Estimated by a model fitted to DFT

{"compound": "P42/mnm MoO2(101) on R-3 CaSnO3(0001)", "method": "estimated r2SCAN+rVV10", "remark": "this method failed a lab check: work of separation", "separation work [J/m2]": 0.93}
{"compound": "rhombohedral KErTe2(10-14)/β-BeO2H2(001)", "method": "estimated r2SCAN+rVV10", "separation work [J/m2]": 0.77}
{"compound": "orthorhombic IrGe(011)/perovskite Ti3AlN(110)", "method": "estimated r2SCAN+rVV10", "separation work [J/m2]": 4.4}
{"compound": "rutile RuO2(110)/cubic GeTe(100)", "method": "estimated r2SCAN+rVV10", "remark": "this method failed a lab check: work of separation", "separation work [J/m2]": 1.34}
{"compound": "L21 Co2MnGe(100)/hexagonal Ru(10-10)", "method": "estimated r2SCAN+rVV10", "separation work [J/m2]": 5.24}
{"compound": "Fm-3m ErSb(100) on P-62m CaAgAs(10-10)", "method": "estimated r2SCAN+rVV10", "remark": "this method failed a lab check: work of separation", "separation work [J/m2]": 1.28}
{"compound": "bcc K(111)/rhombohedral Bi2Te2S(0001)", "method": "estimated r2SCAN+rVV10", "remark": "this method failed a lab check: work of separation", "separation work [J/m2]": 0.92}
{"compound": "cubic SrTl(100)/cubic HfW2(100)", "method": "estimated r2SCAN+rVV10", "separation work [J/m2]": 2.85}
{"compound": "fcc Au(110)/rhombohedral Ni3S2(21-31)", "method": "estimated r2SCAN+rVV10", "separation work [J/m2]": 1.34}
{"compound": "tetragonal Ni3P(110)/C15 MgCu2(111)", "method": "estimated r2SCAN+rVV10", "separation work [J/m2]": 2.88}
{"compound": "β-WP2(021)/hexagonal GaN(10-10)", "method": "estimated r2SCAN+rVV10", "remark": "this method failed a lab check: work of separation", "separation work [J/m2]": 1.82}
{"compound": "cubic Yb(111)/hexagonal Zr5Al3C(10-11)", "method": "estimated r2SCAN+rVV10", "separation work [J/m2]": 2.07}
{"compound": "hexagonal Mg(10-10)/tetragonal Ir3Si(001)", "method": "estimated r2SCAN+rVV10", "separation work [J/m2]": 3.84}
{"compound": "P6222 TaGe2(10-11) on I4/mmm TiAl3(001)", "method": "estimated r2SCAN+rVV10", "separation work [J/m2]": 3.13}
{"compound": "marcasite-type NiSb2(010)/layered LiNbO2(0001)", "method": "estimated r2SCAN+rVV10", "remark": "this method failed a lab check: work of separation", "separation work [J/m2]": 0.74}
{"compound": "CsCl-type TmTl(111)/tetragonal Mo2B(101)", "method": "estimated r2SCAN+rVV10", "separation work [J/m2]": 2.99}
{"compound": "Mo(110) bonded to MnP-structured NiGe(011)", "method": "estimated r2SCAN+rVV10", "remark": "this method has passed no lab check, and failed one on pairs that react", "ideal work of separation (W_sep) [J/m2]": 3.43}
{"compound": "cubic TiRu(110)/tetragonal NbP(001)", "method": "estimated r2SCAN+rVV10", "separation work [J/m2]": 4.39}
{"compound": "perovskite CaSnO3(001)/orthorhombic InGaN2(100) [wurtzite (11-20)]", "method": "estimated r2SCAN+rVV10", "separation work [J/m2]": 2.08}
{"compound": "TiSi2(010) (Fddd)/NaCl-type HoAs(100)", "method": "estimated r2SCAN+rVV10", "separation work [J/m2]": 1.47}
{"compound": "AgMg(110) on TaN-ended TaN(10−11) (tungsten carbide structure)", "method": "estimated r2SCAN+rVV10", "remark": "this method has passed no lab check, and failed one on pairs that react", "ideal work of separation (W_sep) [J/m2]": 2.39}
{"compound": "tetragonal Cu2CdSiTe4(110)/orthorhombic CaB2O4(001)", "method": "estimated r2SCAN+rVV10", "separation work [J/m2]": 0.36}
{"compound": "hexagonal CdSe(10-10)/orthorhombic TlAgTe(001)", "method": "estimated r2SCAN+rVV10", "separation work [J/m2]": 0.46}
{"compound": "orthorhombic GdAlO3(001)/M-LiTa3O8(110)", "method": "estimated r2SCAN+rVV10", "separation work [J/m2]": 1.94}